Surrogate-model predictions

beta-Ga2O3 (C2/m), Ge on Ga's site next to P on O's site by ML-HSE06 (remark: shallow levels aren't counted) -> position of the +4/+2 level above the VBM 1.38 eV
rutile SnO2, Ge substituting for Sn with C at an interstitial site as its nearest neighbour by estimated HSE06 (remark: shallow levels aren't counted) -> +4/+2 thermodynamic level (from VBM) 1.65 eV
hexagonal GeO2, Li_Ge-V_Ge pair by ML-predicted HSE06 (remark: shallow levels aren't counted) -> location of ε(0/-1) above the valence band edge 1.93 eV
monoclinic ZrO2, Ga_Zr-Re_Zr pair by ML-estimated HSE06 (remark: shallow levels aren't counted) -> +2/+1 level relative to the VBM 2.43 eV
theta-Al2O3, single Mg atom replacing Al and substitutional C on the O site on neighbouring sites by ML-HSE06 (remark: shallow levels aren't counted) -> (+3/+2) level measured from the valence band maximum 2.09 eV
rhombohedral LaAlO3 (R-3c), H interstitial and one Y atom in place of a host La atom side by side by ML-HSE06 (remark: shallow levels aren't counted) -> +2/+1 level, VBM-referenced 0.02 eV
wurtzite ZnO (P63mc), Cl on O's site next to Nb on Zn's site by ML-HSE06 (remark: shallow levels aren't counted) -> transition level for +4/+3 relative to the VBM 1.17 eV
wurtzite GaN (P63mc), one Na atom in place of a host Ga atom directly beside a single Ga interstitial by surrogate HSE06 (remark: shallow levels aren't counted) -> +2/+1 level relative to the VBM 0.1 eV
4H-SiC, Be on Si's site next to In on C's site by ML-predicted HSE06 (remark: shallow levels aren't counted) -> thermodynamic charge transition level (+3/+2) from the valence band 0.04 eV
litharge-type SnO, zirconium atom occupying a tin site paired with a vacancy on the tin site by ML-predicted HSE06 (remark: shallow levels aren't counted) -> energy of the -1/-2 transition above the valence band top 0.17 eV
HfZrO4 (Pc), Sr_Hf-C_i pair, an ordered alloy by surrogate HSE06 (remark: shallow levels aren't counted) -> thermodynamic charge transition level (+2/-2) from the valence band 3.38 eV
zinc-blende InP, interstitial H in the first coordination shell of interstitial Ni by estimated HSE06 (remark: shallow levels aren't counted) -> thermodynamic +1/-1 level above the valence band 1.23 eV
zinc-blende GaAs, vacant Ga site beside a Ni_Ga substitution by surrogate HSE06 (remark: shallow levels aren't counted) -> position of the -3/-4 level above the VBM 1.17 eV
hexagonal La2O3, selenium on the oxygen site next to silicon at an oxygen site by ML-estimated HSE06 (remark: shallow levels aren't counted) -> +8/+6 level, VBM-referenced 0.81 eV
o-HfO2 (Pca21), substitutional La on the Hf site immediately neighbouring the Be-on-Hf substitution by surrogate HSE06 (remark: shallow levels aren't counted) -> location of ε(-1/-3) above the valence band edge 1.97 eV
alpha-quartz SiO2 (P3221), Na atom at an interstitial site next to an extra, interstitial Na atom by ML-HSE06 (remark: shallow levels aren't counted) -> position of the +2/0 level above the VBM 5.13 eV
Cu2O (Pn-3m), germanium substituting for copper beside a beryllium atom occupying a copper site by surrogate HSE06 (remark: shallow levels aren't counted) -> +2/+1 level, VBM-referenced 0.97 eV
h-BN (P63/mmc), Ag-on-B substitution immediately neighbouring Ga on the N sublattice by estimated HSE06 (remark: shallow levels aren't counted) -> E(-1/-2) − E_VBM 4.88 eV
α-CaF2, Mg occupying one Ca site paired with Cl at a site normally held by F at nearest-neighbour distance by ML-estimated HSE06 (remark: shallow levels aren't counted) -> +1/0 ionization level above the VBM 1.87 eV
diamond cubic Si (Fd-3m), complex of N on the Si site and a Mn interstitial by ML-HSE06 (remark: shallow levels aren't counted) -> ε(+1/0) − E_V 0.54 eV
zinc-blende AlAs (F-43m), Cl_As-P_As complex by ML-HSE06 (remark: shallow levels aren't counted) -> transition level above valence band (+2/+1) 1.31 eV
orthorhombic Si2N2O, C on O's site next to Na on Si's site by ML-estimated HSE06 (remark: shallow levels aren't counted) -> transition level for -2/-3 relative to the VBM 4.7 eV
zinc-blende ZnS, Cl on S's site next to Lu on Zn's site by surrogate HSE06 (remark: shallow levels aren't counted) -> ε(+1/0) above the valence band maximum 2.65 eV
bixbyite In2O3, complex of an extra Na atom between lattice sites and the O_i defect at nearest-neighbour separation by ML-HSE06 (remark: shallow levels aren't counted) -> +1/-1 thermodynamic level (from VBM) 2.01 eV